Surrogate-model predictions

orthorhombic Ru5Si3 (100) with a hexagonal AlTi4N3 (0001) overlayer was studied in estimated r2SCAN+rVV10, where its ideal work of separation equals 5.37 J/m².
Within estimated r2SCAN+rVV10, rhombohedral InSe (0001) with a tetragonal Ta5Si3 (211) overlayer (remark: this method failed a lab check: work of separation) is found to have an ideal work of separation of 1.11 J/m².
Within estimated r2SCAN+rVV10, P42/mnm GeO2(100) on Pnma BaCeO3(010) is found to have an ideal work of separation of 1.14 J/m².
Within estimated r2SCAN+rVV10, hexagonal YCu5 (11-21) with a hexagonal Nd (0001) overlayer is found to have an ideal work of separation of 2.44 J/m².
Ca (111) on top of spinel-structured ZnAl2O4 (001) was studied in estimated r2SCAN+rVV10 (remark: this method failed a lab check: a work of adhesion's change between two substrates), where its ideal work of separation equals 1.62 J/m².
Within estimated r2SCAN+rVV10, rhombohedral RbDyS2 (10-11) with a tetragonal MnGa (001) overlayer (remark: this method failed a lab check: work of separation) is found to have an ideal work of separation of 1.2 J/m².
Within estimated r2SCAN+rVV10, cubic Al (100) with a trigonal PtSe2 (0001) overlayer is found to have an ideal work of separation of 0.71 J/m².
cubic Na3OCl (110) with a tetragonal ZnSiAs2 (110) overlayer was studied in estimated r2SCAN+rVV10, where its ideal work of separation equals 0.65 J/m².
hexagonal BaAg5 (0001) with a cubic Au (111) overlayer was studied in estimated r2SCAN+rVV10, where its ideal work of separation equals 2.23 J/m².
Within estimated r2SCAN+rVV10, monoclinic TlAsS2 (001) with a tetragonal ZnGa2Te4 (100) overlayer is found to have an ideal work of separation of 0.28 J/m².
Within estimated r2SCAN+rVV10, Fd-3m LaMg2(100) on Fm-3m Rb2Te(110) (remark: this method failed a lab check: work of separation) is found to have an ideal work of separation of 0.54 J/m².
Within estimated r2SCAN+rVV10, Cu(001) on SiO2(111) (α-cristobalite structure) (remark: this method failed a lab check: a work of adhesion's change between two substrates) is found to have an ideal work of separation of 0.82 J/m².
Within estimated r2SCAN+rVV10, trigonal Zr5Te6 (10-11) with a tetragonal FePt (101) overlayer is found to have an ideal work of separation of 1.43 J/m².
orthorhombic Ir2Si (100) with an orthorhombic ZrSi2 (021) overlayer was studied in estimated r2SCAN+rVV10, where its ideal work of separation equals 4.54 J/m².
P4132 Nb3Al2C(110) on P63/m Nb3Se4(10-10) was studied in estimated r2SCAN+rVV10, where its ideal work of separation equals 2.16 J/m².
orthorhombic SrCO3 (100) with a cubic CaF2 (111) overlayer was studied in estimated r2SCAN+rVV10, where its ideal work of separation equals 0.54 J/m².
Within estimated r2SCAN+rVV10, tetragonal TaO2 (100) with an orthorhombic Cu2SnTe3 (121) overlayer is found to have an ideal work of separation of 0.82 J/m².
Within estimated r2SCAN+rVV10, cubic ScPt3 (100) with a tetragonal CoGa3 (001) overlayer is found to have an ideal work of separation of 4.15 J/m².
AgMg(110) on Li3PO4(110) (lithiophosphate structure) was studied in estimated r2SCAN+rVV10 (remark: this method failed a lab check: a work of adhesion's change between two substrates), where its ideal work of separation equals 0.57 J/m².
Within estimated r2SCAN+rVV10, cubic LaMg3 (110) with a cubic LiZn (111) overlayer is found to have an ideal work of separation of 1.31 J/m².
trigonal SrMg2As2 (10-11) with a hexagonal ScB2 (11-20) overlayer was studied in estimated r2SCAN+rVV10 (remark: this method failed a lab check: work of separation), where its ideal work of separation equals 1.41 J/m².
tetragonal SrWO4 (101) with a cubic Nb (110) overlayer was studied in estimated r2SCAN+rVV10 (remark: this method failed a lab check: work of separation), where its ideal work of separation equals 0.98 J/m².
Pm-3m FeCo(110) on P63/mmc Ru2B3(10-11) was studied in estimated r2SCAN+rVV10, where its ideal work of separation equals 4.67 J/m².
orthorhombic VB (111) with a tetragonal NbAs (101) overlayer was studied in estimated r2SCAN+rVV10, where its ideal work of separation equals 3.49 J/m².
monoclinic TiS3 (001) with a tetragonal BaHCl (001) overlayer was studied in estimated r2SCAN+rVV10, where its ideal work of separation equals 0.3 J/m².
tetragonal LaOF (101) with a hexagonal Zr5Al3C (0001) overlayer was studied in estimated r2SCAN+rVV10 (remark: this method failed a lab check: work of separation), where its ideal work of separation equals 1.45 J/m².
P-3m1 Sb2Te(0001) on Fm-3m BaF2(111) was studied in estimated r2SCAN+rVV10 (remark: this method failed a lab check: work of separation), where its ideal work of separation equals 0.29 J/m².
Im-3m V(100) on I4/mcm Zr2Ni(211) was studied in estimated r2SCAN+rVV10, where its ideal work of separation equals 4.18 J/m².
cubic LaPt2 (100) with a tetragonal NbGa3 (101) overlayer was studied in estimated r2SCAN+rVV10, where its ideal work of separation equals 2.8 J/m².
orthorhombic TaB (010) with a rhombohedral As (0001) overlayer was studied in estimated r2SCAN+rVV10, where its ideal work of separation equals 2.91 J/m².
hexagonal Ni3N (0001) with a hexagonal Sc5Ge3 (0001) overlayer was studied in estimated r2SCAN+rVV10, where its ideal work of separation equals 3.95 J/m².
Within estimated r2SCAN+rVV10, orthorhombic Ag3AsS4 (010) with a rhombohedral PtCoO2 (0001) overlayer (remark: this method failed a lab check: work of separation) is found to have an ideal work of separation of 2.99 J/m².